According to an ML model of a dielectric-dependent hybrid with spin–orbit coupling, the BiGaO3/BaSnO3 interface on a (001) Sr0.5Ca0.5Zr0.75Ti0.25O3 substrate (remark: this method failed a lab check) has a hole barrier from the first layer into the second of 1.47 eV.